* CoTaO4(010) slab (space group P2/c), from the bulk band edges: ML-HSE06 EA 4.55 eV